Estimates for ideal, clean interfaces

Crystal	Theory	Ideal work of separation [J/m^2]
P4/mmm TaRu(101) on P6/mmm ThIr5(10-10)	surrogate r2SCAN+rVV10	5.1